Rough figures, taken from calculations and perturbed at random

formula & symmetry & system & theory & remark & result \\
\hline
monoclinic HfO2 & - & carbon substituting for oxygen paired with tantalum in place of one hafnium atom & approximate HSE06 & - & +4/+3 charge-state transition energy above the VBM 2.14 eV \\
zinc-blende CdTe & F-43m & nearest-neighbor pair of a vacancy on the Cd site and a P atom occupying a Te site & approximate HSE06 & P_Te–v_Cd(+3) can rearrange into a lower defect; the host may rearrange around P_Te–v_Cd(+1); P_Te–v_Cd can rearrange into a lower defect & position of the +3/+1 level above the VBM 0.09 eV \\
wurtzite AlN & - & Ge on Al's site next to a vacancy of Al & approximate HSE06 & - & position of the +2/+1 level above the VBM 0.18 eV \\
monoclinic ZrO2 & P21/c & substitutional Mg on the Zr site immediately neighbouring Ta occupying one Zr site & approximate HSE06 & the host may rearrange around Mg_Zr–Ta_Zr(+1) & ε(+1/-1) referenced to the valence band edge 1.22 eV \\